Machine-learning estimates for real and hypothetical materials (not calculations):

Task: estimate the ML-r2SCAN+rVV10 and r2SCAN result for AgSbGeTe4 [I-4, no. 82].
Answer: Froehlich coupling parameter of the electron polaron 0.30

Task: estimate the ML-r2SCAN+rVV10 and r2SCAN result for Ba2MgAs2 [Cmc2_1, no. 36].
Answer: Froehlich coupling parameter of the electron polaron 1.0

Q: What does ML-r2SCAN give for CsRbSr8B6O18 [R-3, no. 148]?
A: The Froehlich coupling parameter of the electron polaron is 3.2.

Q: What does ML-r2SCAN+rVV10 and r2SCAN give for SbBiSe3 [Pnma, no. 62]?
A: The Froehlich coupling parameter of the electron polaron is 0.8.